Neither calculated nor measured, every value below is a machine-learned model's estimate of what the named method would find. Some random noise has been added.

With surrogate HSE06, the binding energy (energy released when two neutral defects form a neutral pair) for S at a site normally held by N with interstitial Ag as its nearest neighbour in β-Si3N4 is 0.3 eV.
Surrogate r2SCAN | HfGe2 (C49) on Si(001) with the In-on-Si substitution at the interface (remark: an idealized interface) | interface segregation energy | -1.5 eV
The surrogate r2SCAN result for the relaxed separation work of the Rh(001)/X1 oxyorthosilicate-type La2SiO5(-101) stack with 2.1 atoms/nm² of S between the layers (remark: not checked against measurements) is 0.4 J/m².
In surrogate r2SCAN, the relaxed adhesion energy (work per area to split the interface, minimized over which surface keeps the impurity) associated with a layer of Pt(001) on a substrate of wurtzite-type ZnO(10-10) with F at an areal density of 9.5 nm^-2 sandwiched between them (remark: not checked against measurements) is 0.7 J/m2.
